Output of a DFT surrogate for possibly hypothetical materials (not simulated directly)

| compound | functional | remark | work of separation [J/m^2] |
|---|---|---|---|
| C2/c K2PaF7(001) on Fm-3m K2PdCl6(100) | ML-r²SCAN+rVV10 | this method failed a lab check | 0.29 |